ML-HSE06 predicts that trigonal ordered Sn<sub>0.75</sub>Ge<sub>0.25</sub>Se<sub>2</sub> (space group P-3m1, #164) has an estimated bandgap energy of 0.78 eV.
ML-r2SCAN predicts that tetragonal GaPd<sub>9</sub>Zr<sub>2</sub> (space group P4/mmm, #123) has a bulk modulus B of 181 GPa.
ML-r²SCAN+D3 predicts that melt-quenched amorphous Si<sub>23</sub>Te<sub>69</sub>S<sub>8</sub> (remark: a learned potential made the glass) has an estimated bandgap without tail states of 1.25 eV.
ML-r²SCAN+rVV10 predicts that melt-quenched amorphous Si<sub>40</sub>S<sub>60</sub> (remark: a learned potential made the glass) has a density of 2.05 g/cm^3.